Crystal  Symmetry  Case  Method  Remark  Result
Ir (iridium)  Fm-3m  dilute-limit Ba incorporation  ML-r²SCAN  -  ΔH_sol (elemental solute reference) 5.5 eV
CuWO4 (copper(II) tungstate)  P21212  (102) slab  ML-r2SCAN+U  -  γ_surf 0.8 J/m²
glassy Si0.49B0.41Hf0.1O1.795  -  -  ML-r2SCAN+rVV10  a learned potential made the glass  elastic modulus 49 GPa
Pb4Se3SO20  C2/m  -  ML-r²SCAN  -  mh* 7 m0
CaPbV2O8  R-3m  -  ML-r2SCAN+U  -  bulk modulus B0 84 GPa
SrSb2O6 (strontium metaantimonate)  C2/c  -  ML-r²SCAN  -  estimated energy gap 2.8 eV
Ta2FePt  P4/mmm  -  ML-r²SCAN  -  heat of formation -0.3 eV per atom
MnRu5  P-62m  -  ML-r²SCAN  -  bulk modulus B0 278 GPa